Predictions of a model fitted to DFT for known or invented materials.

Calculations on Ru5RhGa6 (Immm) with ML-r2SCAN yield a formation energy of -0.42 eV per atom.
Calculations on ZnxMg1−xSe (x = 0.4375)/GaAs1−xPx (x = 0.75), pseudomorphic on Ge(110) with ML-HSE06 + spin-orbit coupling (remark: this method failed a lab check) yield an electron barrier from the first layer into the second of -0.09 eV.
With ML-r2SCAN+rVV10 with HSE06 band edges, we obtain for a Te antisite on the In site in lithium indium ditelluride (I-42d) (remark: further charges may be stable) a transition level above valence band (0/-1) of 1.23 eV.
Calculations on Zr2Mn2Ge2C (I4/mmm) with ML-r2SCAN yield a bulk modulus of 123 GPa.
With ML-r2SCAN, we obtain for amorphous SiO2/HfO2 with a mixed-oxide dipole layer (50% Al, 50% Sm) (remark: a learned potential made the glass; this method failed a lab check; the HfO2 is largely crystalline) a threshold shift of -0.253 V.
With ML-r2SCAN, we obtain for dilute-limit Ca incorporation in aluminium (I4/mmm) a heat of solution from its element of 0.10 eV.
With ML-r2SCAN+rVV10, we obtain for a (01-12) slab of Rb4SrI6 (R-3c) (from the bulk band edges) an ionization potential of 5.50 eV.
With ML-r2SCAN+rVV10 with HSE06 band edges, we obtain for P-43m Cu3TaTe4(110) on P-31m SrSb2O6(10-11) a valence offset (film less substrate) of 3.65 eV.
Calculations on CsTmZnSe3 (Cmcm) with ML-HSE06 yield an electronic permittivity of 4.91.
Calculations on a (113) slab of Ba2RuCs2HgO6 (P4/mmm) (from the bulk band edges) with ML-r2SCAN yield an ionization potential of 2.51 eV.
Calculations on CuBeAlSi2S7 (P31) with ML-r2SCAN yield a shear modulus of 27.9 GPa.
Calculations on a (010) slab of AlIn2Sn3Pt3 (P2/c) with ML-r2SCAN yield a work function of 4.45 eV.
With ML-r2SCAN, we obtain for a (111) slab of Ca4ZnIn (C2/c) a work function of 2.80 eV.
Calculations on CaZrScP4Ru (I4/mmm) with ML-r2SCAN yield a formation energy of -1.17 eV per atom.
Calculations on a film of IrO2(100) on ZnTe(110) with ML-r2SCAN+rVV10 (remark: this method failed a lab check) yield a work of separation of 1.24 J/m².
With ML-r2SCAN+rVV10 with HSE06 band edges, we obtain for Cd-site Pr in cadmium(II) selenide (F-43m) (at the allowed chemical potentials that minimize its formation energy) (remark: further charges may be stable) a formation energy with Fermi level in mid gap of 0.59 eV.
With ML-r2SCAN, we obtain for CrFeAlB2 (Amm2) a plasma frequency of 2.45 eV.
Calculations on Cu3Bi (I4mm) with ML-r2SCAN yield a bulk modulus of 74 GPa.
Calculations on Li4Bi6Te11 (C2) with ML-r2SCAN+rVV10 yield a bulk modulus of 31.2 GPa.
With ML-r2SCAN, we obtain for Na2SnS2 (C2/c) a formation energy of -1.01 eV per atom.
Calculations on the Zr2SeTe2 homobilayer with ML-r2SCAN+rVV10 (remark: this method failed a lab check) yield a work of separation of 0.347 J/m².
Calculations on a (131) slab of Er2Sc3Se6 (C2/m) with ML-r2SCAN+rVV10 yield a surface energy of 0.67 J/m².
Calculations on InxGa1−xAs (x = 0.375)/Al0.5Ga0.5As0.75P0.25, pseudomorphic on Al0.125Ga0.875P(001) with ML-HSE06 + spin-orbit coupling (remark: this method failed a lab check) yield an electron barrier from the first layer into the second of 0.24 eV.
With ML-r2SCAN, we obtain for a (110) slab of AgPdAlO4 (P-1) (from the bulk band edges) an ionization potential of 5.91 eV.